At the ML-r²SCAN+rVV10 level, amorphous Al81Ca19 oxide (remark: a learned potential made the glass) shows an energy of formation ΔE_f of -3.27 eV/atom.